Formula, Symmetry, System, Functional, Remark, Result
MgB2C2, Cmce, "B vacancy, in the growth that favours it most", ML-r2SCAN with HSE06 band edges, further charges may be stable, midgap formation energy 4.18 eV
Fe3Pt4(103) surface, #139, -, ML-r2SCAN, -, E_vac − EF 4.68 eV